ML estimates for known or invented materials (not first-principles results).

With ML-r2SCAN+rVV10, we obtain for Y2CuInS4 (space group Cmcm) a hole effective mass of 0.72 m_0.
Calculations on In in hcp Co at 500 K with ML-DFT-r2SCAN yield an intergranular segregation free energy of -0.60 eV.
Calculations on TiAlGa7Si7N8O16 (space group Pmm2) with ML-DFT-HSE06 yield a predicted band gap Eg of 3.95 eV.
Calculations on the (11-20) surface of SrBe5P4 (space group R3m) with ML-DFT-r2SCAN yield an IP of 4.17 eV.
Calculations on the (10-14) surface plane of ScIn(BO3)2 (space group R-3) (from the bulk band edges) with ML-DFT-r2SCAN yield an IP of 7.60 eV.
Calculations on HfZrTl4Ag2 (space group P-6m2) with ML-DFT-r2SCAN yield a plasma frequency of 3.70 eV.
Calculations on Mg2Pd3Ti2O12 (space group I4/mcm) with ML-r2SCAN+U yield a hole effective mass of 3.3 m_0.
With ML-DFT-r2SCAN, we obtain for Hf6FeBi (space group Pm-3) a predicted band gap Eg of 0.00 eV.